* Ge₄SiO₄TeSe₅ [#20]: ML-DFT (r2SCAN) static relative permittivity 5.89
* amorphous Y77Si16Ni7: ML-DFT (r2SCAN) (remark: a learned potential made the glass) dens. 4.58 g/cm3
* Sr₅Pd₂ [#15]: ML-DFT (r2SCAN) predicted bandgap 0.00 eV
* Ca₂TaO₃N [#36]: ML-DFT (r2SCAN) static relative permittivity 17.8
* C₁₉H₁₄ClN [#2]: ML-hybrid DFT (HSE06) predicted bandgap 3.35 eV
* CoAl₃O₆(110) slab [#2], from the bulk band edges: ML-hybrid DFT (HSE06) ionization potential 7.89 eV
* Tl₃NbS₄ [#217], migration of the S interstitial, path: the easiest: ML-r²SCAN+rVV10 on a learned potential's paths activation energy for migration 0.46 eV
* In₀.₂₅Al₀.₇₅P/In₀.₅Al₀.₄₃₇₅Ga₀.₀₆₂₅P heterojunction, (110) orientation, at the in-plane lattice constant of InP: ML-HSE06 with spin–orbit coupling (remark: this method failed a lab check) conduction-band edge of the second layer above that of the first layer 0.12 eV